Estimated by a model fitted to DFT

## Nb2B3(010) covered by W5Si3(101)
ML-r2SCAN+rVV10 results
work of separation per unit area: 4.4 J m⁻²

## Pm-3m CuAu3(111) on Pm-3n V3Sb(100)
ML-r2SCAN+rVV10 results
work of separation per unit area: 2.9 J m⁻²

## Cu2ZnSnS4(001) covered by Cu3TaSe4(100)
ML-r2SCAN+rVV10 results
work of separation per unit area: 1.2 J m⁻²

## monoclinic HfO2(10-1) covered by cubic La(100)
ML-r2SCAN+rVV10 results
remark: this method failed a lab check: work of separation
work of separation per unit area: 1.7 J m⁻²

## Cu3TaS4(100) covered by Nb3Sn(100)
ML-r2SCAN+rVV10 results
remark: this method failed a lab check: work of separation
work of separation per unit area: 1.8 J m⁻²

## P6/mmm NbB2(10-11) on Cmcm TlI(001)
ML-r2SCAN+rVV10 results
remark: this method failed a lab check: work of separation
work of separation per unit area: 0.6 J m⁻²

## P63/mmc Lu(0001) on C2/m TaAs2(10-1)
ML-r2SCAN+rVV10 results
work of separation per unit area: 3.2 J m⁻²

## CrBr3(0001) covered by Ge4As2Te7(0001)
ML-r2SCAN+rVV10 results
work of separation per unit area: 0.2 J m⁻²

## R-3m LiPb(11-20) on R-3c AlF3(11-20)
ML-r2SCAN+rVV10 results
remark: this method failed a lab check: work of separation
work of separation per unit area: 0.7 J m⁻²

## Nb3Si2(100) covered by Sc3InN(100)
ML-r2SCAN+rVV10 results
work of separation per unit area: 3.1 J m⁻²

## HgIn(11-20) covered by Lu(10-10)
ML-r2SCAN+rVV10 results
work of separation per unit area: 2.5 J m⁻²

## ThNi2(0001) covered by Nb3Pt(111)
ML-r2SCAN+rVV10 results
work of separation per unit area: 5 J m⁻²

## ZrSe2(0001) covered by SnO2(110)
ML-r2SCAN+rVV10 results
work of separation per unit area: 0.3 J m⁻²

## Cu3TaSe4(110) covered by TiAl3(001)
ML-r2SCAN+rVV10 results
remark: this method failed a lab check: work of separation
work of separation per unit area: 1.5 J m⁻²

## TiC(100) covered by V5Si3(100)
ML-r2SCAN+rVV10 results
work of separation per unit area: 3.4 J m⁻²

## AlGaN2(010) [wurtzite (10-10)] covered by OsAl2(001)
ML-r2SCAN+rVV10 results
work of separation per unit area: 2.8 J m⁻²

## WP2(111) covered by Ag(100)
ML-r2SCAN+rVV10 results
work of separation per unit area: 1.9 J m⁻²

## CrB(021) covered by Ta2N(10-10)
ML-r2SCAN+rVV10 results
work of separation per unit area: 5.1 J m⁻²

## NdSe(100) covered by TaN(11-20) [P-62m]
ML-r2SCAN+rVV10 results
work of separation per unit area: 2.1 J m⁻²

## P63/mmc Ti2AlN(0001) on Pnma PdGe(011)
ML-r2SCAN+rVV10 results
work of separation per unit area: 3.5 J m⁻²

## R-3m LiCoO2(10-14) on P-42m AgIn5Se8(001)
ML-r2SCAN+rVV10 results
work of separation per unit area: 0.5 J m⁻²

## Li(110) in contact with MgF2(101) (rutile type)
ML-r2SCAN+rVV10 results
remark: this method failed a lab check: a work of adhesion's change between two substrates
interface separation energy: 0.7 J m⁻²

## Au2O3(110) covered by Fe(110)
ML-r2SCAN+rVV10 results
remark: this method failed a lab check: work of separation
work of separation per unit area: 4.6 J m⁻²

## P4/nmm PrOI(001) on I41/a CaMoO4(001)
ML-r2SCAN+rVV10 results
work of separation per unit area: 0.2 J m⁻²

## Fm-3m ScS(100) on P4/nmm NdOBr(001)
ML-r2SCAN+rVV10 results
remark: this method failed a lab check: work of separation
work of separation per unit area: 0.4 J m⁻²

## P42/mnm Ti2N(110) on R-3m Pt2Te3(0001)
ML-r2SCAN+rVV10 results
work of separation per unit area: 2.5 J m⁻²

## Li(111) covered by Hf(10-11)
ML-r2SCAN+rVV10 results
work of separation per unit area: 1.8 J m⁻²

## Pnma ScAlO3(100) on R-3 BaSnF6(10-10)
ML-r2SCAN+rVV10 results
work of separation per unit area: 0.9 J m⁻²

## Hf5Si3(0001) covered by Ti3AlC2(0001)
ML-r2SCAN+rVV10 results
work of separation per unit area: 4.2 J m⁻²

## CuAlS2(103) covered by Al(111)
ML-r2SCAN+rVV10 results
remark: this method failed a lab check: work of separation
work of separation per unit area: 1.1 J m⁻²

## Im-3m Na(110) on P213 PtAl(110)
ML-r2SCAN+rVV10 results
work of separation per unit area: 1.7 J m⁻²

## Nb2Se(001) covered by Y4C5(010)
ML-r2SCAN+rVV10 results
work of separation per unit area: 2.1 J m⁻²